Q: What does ML-r²SCAN give for V2CaS6 in C2/m?
A: The low-frequency dielectric constant is 19.7.